Surrogate-model predictions for materials that may not exist.

| crystal | symmetry | method | vibrational free energy (1000 K) [meV/atom] |
|---|---|---|---|
| BeCdGe$_{2}$As$_{4}$ | I$\bar{4}$, tetragonal | ML-r2SCAN | -364 |
| Li$_{3}$InO$_{3}$ | P2$_{1}$/c, monoclinic | ML-r2SCAN | -188 |
| LiBa$_{3}$RuNb$_{4}$O$_{15}$ | P$\bar{1}$, triclinic | ML-r²SCAN+U | -241 |
| Rb2Ru2SnS4 | Fddd | ML-r²SCAN+rVV10 | -407 |
| Y$_{2}$CoMnO$_{6}$ | P2$_{1}$/c, monoclinic | ML-r²SCAN+U | -207 |
| Lu$_{2}$MoO$_{6}$ | P2$_{1}$2$_{1}$2$_{1}$, orthorhombic | ML-r2SCAN | -228 |
| FeGaPo$_{2}$ | P2/c, monoclinic | ML-r2SCAN | -533 |
| Ga12Sb9AsP2 | P3m1 | ML-r2SCAN | -418 |